compound; symmetry; functional; modulus of rigidity [GPa]
YbClH; P4/nmm; ML-r2SCAN; 32